Within ML-r²SCAN, SrLuAl9Co2Pd2 (space group R3m) is found to have a T_lum (film thickness 10 nm) of 24.1 %.
Within ML-HSE, F on O's site in In(BrO3)3 (space group Cc) (remark: further charges may be stable) is found to have an acceptor level (0/−1) below Ec of 2.11 eV.
Ba12Ag6Ga (space group Im-3, No. 204) was studied in ML-r²SCAN, where its Debye temperature equals 120 K.
Within ML-r²SCAN, ZrTi2VSb3P (space group F222, No. 22) is found to have a R at λ = 450 nm of 47.3 %.
Within ML-r²SCAN, Th3NiPt2 (space group Cmcm) is found to have a R at λ = 550 nm of 59.2 %.
RbCd(SCP)3 (space group P-1) was studied in ML-r²SCAN + SOC, where its conduction-band spin-splitting coefficient α equals 0.0000 eV Å.
Within ML-r²SCAN, RhPt4Cu3 (space group I4/mmm, No. 139) is found to have a width of the hyperbolic frequency range of 0.000 eV.
trigonal HfS2(0001) deposited on rhombohedral Ge4As2Te7(0001) was studied in ML-r²SCAN+rVV10 with HSE06 band edges, where its Ec(HfS2) - Ec(Ge4As2Te7) equals -0.07 eV.
La3Y5S12 (space group P1, No. 1) was studied in ML-r²SCAN and HSE06, where its longitudinal piezoelectric e constant maximised over direction equals 0.44 C/m2.
V5B2P (space group I4/mcm, No. 140) was studied in ML-r²SCAN, where its R at λ = 633 nm equals 54.6 %.
SbCu4Si2 (space group Cmmm, No. 65) was studied in ML-r²SCAN, where its elastic tensor component C11 equals 170 GPa.
Ca6At4H3Br2F3 (space group P-4m2, No. 115) was studied in ML-r²SCAN, where its Eg (r2SCAN, no SOC) equals 3.62 eV.